Estimated by a model fitted to DFT

compound; functional; remark; work of separation [J/m²]
P63/mmc Co(0001) on R-3c Ti2O3(11-20); estimated r2SCAN+rVV10; -; 2.65
Fm-3m TiC (100) on an Im-3m Na (100) substrate; estimated r2SCAN+rVV10; -; 0.85
Pm-3n Mo3Ga (100) on an Im-3m Cr (100) substrate; estimated r2SCAN+rVV10; -; 4.08
Pm-3m PrB6(111) on R-3m Ba3Nb2O8(0001); estimated r2SCAN+rVV10; this method failed a lab check: work of separation; 0.77
Im-3m W(100) on Fm-3m LaS(100); estimated r2SCAN+rVV10; -; 2.07
P6/mmm CoSn(20-21) on Pm-3m LaZn(110); estimated r2SCAN+rVV10; -; 2.4
P4/nmm BiOI (001) on a Fm-3m Na2S (111) substrate; estimated r2SCAN+rVV10; -; 0.25
P213 OsSi(100) on I4/mmm Sr4P2O(001); estimated r2SCAN+rVV10; -; 2.55
Fm-3m PrH2 (111) on a P4/mmm NbIr (110) substrate; estimated r2SCAN+rVV10; -; 2.73
P63/mmc Mo2GaC (0001) on an I4/mmm TiAl3 (112) substrate; estimated r2SCAN+rVV10; -; 4.48
R-3m RbDyS2 (0001) on an I-42d CuGaSe2 (110) substrate; estimated r2SCAN+rVV10; -; 0.26
Pm-3m SrTl (110) on a Pnma Sb2Se3 (100) substrate; estimated r2SCAN+rVV10; this method failed a lab check: work of separation; 1.09
F-43m NiMnSb (111) on a P-3m1 Er2O2Se (0001) substrate; estimated r2SCAN+rVV10; this method failed a lab check: work of separation; 1.91
Fm-3m Al(111) on Cmcm CaAg(111); estimated r2SCAN+rVV10; -; 1.6
P63/mmc Ti2AlN (0001) on a P63/mcm Hf5Ge3 (0001) substrate; estimated r2SCAN+rVV10; -; 4.09
I4/mmm TiH2 (112) on a Pm-3m Ca3PN (100) substrate; estimated r2SCAN+rVV10; this method failed a lab check: work of separation; 1.72